Predictions of a model fitted to DFT for real and hypothetical materials (not calculations)

## In0.375Al0.625As0.625P0.375/InGaP (In fraction 0.0625) interface, strained to In0.1875Al0.25Ga0.5625As0.4375P0.5625 (001)
ML-HSE06+SOC results
remark: this method failed a lab check
CBO (In0.0625Ga0.9375P relative to In0.375Al0.625As0.625P0.375): -0.04 eV

## In0.1875Al0.8125Sb/AlP0.375Sb0.625 on GaAs0.375Sb0.625(001)
ML-HSE06+SOC results
remark: this method failed a lab check
CBO (AlP0.375Sb0.625 relative to In0.1875Al0.8125Sb): -0.15 eV

## InP/In0.0625Ga0.9375As on AlAs0.0625P0.9375(001)
ML-HSE06+SOC results
remark: this method failed a lab check
CBO (In0.0625Ga0.9375As relative to InP): 0.25 eV

## AlGaP (Al fraction 0.875)/SiGe (Ge fraction 0.25) interface, strained to In0.25Al0.75As (110)
ML-HSE06+SOC results
remark: this method failed a lab check
CBO (Si0.75Ge0.25 relative to Al0.875Ga0.125P): -0.16 eV

## In0.125Ga0.875P/GaP on GaP(001)
ML-HSE06+SOC results
remark: this method failed a lab check
CBO (GaP relative to In0.125Ga0.875P): 0.03 eV

## In0.25Al0.75As0.1875P0.8125/GaAs interface, strained to AlP0.75Sb0.25 (001)
ML-HSE06+SOC results
remark: this method failed a lab check
CBO (GaAs relative to In0.25Al0.75As0.1875P0.8125): 0.05 eV

## In0.125Ga0.875As/Al0.75Ga0.25As0.6875Sb0.3125 on In0.125Al0.875Sb(001)
ML-HSE06+SOC results
remark: this method failed a lab check
CBO (Al0.75Ga0.25As0.6875Sb0.3125 relative to In0.125Ga0.875As): 0.88 eV

## InGaP (In fraction 0.5)/ZnSTe (Te fraction 0.5625) interface, strained to GaAs (001)
ML-HSE06+SOC results
remark: this method failed a lab check
CBO (ZnS0.4375Te0.5625 relative to In0.5Ga0.5P): 0.32 eV

## Zn0.4375Cd0.5625Se/In0.6875Al0.3125As on Zn0.625Cd0.375Se(001)
ML-HSE06+SOC results
remark: this method failed a lab check
CBO (In0.6875Al0.3125As relative to Zn0.4375Cd0.5625Se): 0.13 eV

## AlAsP (P fraction 0.625)/Zn0.6875Mg0.3125S0.3125Se0.6875 interface, strained to AlAs (001)
ML-HSE06+SOC results
remark: this method failed a lab check
CBO (Zn0.6875Mg0.3125S0.3125Se0.6875 relative to AlAs0.375P0.625): 0.21 eV

## In0.875Ga0.125As/In0.25Al0.75As0.25Sb0.75 on GaSb(001)
ML-HSE06+SOC results
remark: this method failed a lab check
CBO (In0.25Al0.75As0.25Sb0.75 relative to In0.875Ga0.125As): 1.36 eV

## Hg0.5625Zn0.3125Mg0.125Se/In0.9375Al0.0625As0.3125P0.6875 interface, strained to Zn0.1875Cd0.8125Se (001)
ML-HSE06+SOC results
remark: this method failed a lab check
CBO (In0.9375Al0.0625As0.3125P0.6875 relative to Hg0.5625Zn0.3125Mg0.125Se): 0.50 eV

## In0.3125Ga0.6875As0.75Sb0.25/InGaAs (In fraction 0.5) interface, strained to InP (001)
ML-HSE06+SOC results
remark: this method failed a lab check
CBO (In0.5Ga0.5As relative to In0.3125Ga0.6875As0.75Sb0.25): -0.12 eV

## In0.375Ga0.625As0.75P0.25/In0.25Al0.6875Ga0.0625As0.375P0.625 interface, strained to GaAs (001)
ML-HSE06+SOC results
remark: this method failed a lab check
CBO (In0.25Al0.6875Ga0.0625As0.375P0.625 relative to In0.375Ga0.625As0.75P0.25): 0.28 eV

## In0.125Al0.375Ga0.5N/In0.0625Al0.1875Ga0.75N interface, strained to Al0.625Ga0.375N (0001)
ML-HSE06+SOC results
remark: this method failed a lab check
CBO (In0.0625Al0.1875Ga0.75N relative to In0.125Al0.375Ga0.5N): 0.00 eV

## InAlAs (In fraction 0.25)/GaAsSb (Sb fraction 0.5) interface, strained to InP (001)
ML-HSE06+SOC results
remark: this method failed a lab check
CBO (GaAs0.5Sb0.5 relative to In0.25Al0.75As): -0.30 eV

## InGaAs (In fraction 0.75)/InAlAs (In fraction 0.75) interface, strained to GaAs0.8125Sb0.1875 (001)
ML-HSE06+SOC results
remark: this method failed a lab check
CBO (In0.75Al0.25As relative to In0.75Ga0.25As): 0.31 eV

## In0.8125Ga0.1875As0.1875P0.8125/Al0.4375Ga0.5625As0.8125P0.1875 interface, strained to In0.75Ga0.25P (001)
ML-HSE06+SOC results
remark: this method failed a lab check
CBO (Al0.4375Ga0.5625As0.8125P0.1875 relative to In0.8125Ga0.1875As0.1875P0.8125): 0.46 eV

## GaAsSb (Sb fraction 0.1875)/Al0.3125Ga0.6875As0.5P0.5 interface, strained to GaP (001)
ML-HSE06+SOC results
remark: this method failed a lab check
CBO (Al0.3125Ga0.6875As0.5P0.5 relative to GaAs0.8125Sb0.1875): 0.02 eV

## Zn0.0625Mg0.9375S0.6875Se0.3125/GaP0.375Sb0.625 on GaAs(001)
ML-HSE06+SOC results
remark: this method failed a lab check
CBO (GaP0.375Sb0.625 relative to Zn0.0625Mg0.9375S0.6875Se0.3125): -0.20 eV

## GaAs0.6875P0.1875Sb0.125/In0.0625Al0.1875Ga0.75As0.375P0.625 on Ge(110)
ML-HSE06+SOC results
remark: this method failed a lab check
CBO (In0.0625Al0.1875Ga0.75As0.375P0.625 relative to GaAs0.6875P0.1875Sb0.125): 0.19 eV

## Ge/InGaAs (In fraction 0.3125) interface, strained to InP (001)
ML-HSE06+SOC results
remark: this method failed a lab check
CBO (In0.3125Ga0.6875As relative to Ge): -0.09 eV

## SiGe (Ge fraction 0.65625)/MgSSe (Se fraction 0.1875) interface, strained to GaAs (001)
ML-HSE06+SOC results
remark: this method failed a lab check
CBO (MgS0.8125Se0.1875 relative to Si0.34375Ge0.65625): 0.42 eV

## InAs/In0.1875Al0.8125As0.6875Sb0.3125 interface, strained to CdSe0.75Te0.25 (110)
ML-HSE06+SOC results
remark: this method failed a lab check
CBO (In0.1875Al0.8125As0.6875Sb0.3125 relative to InAs): 0.99 eV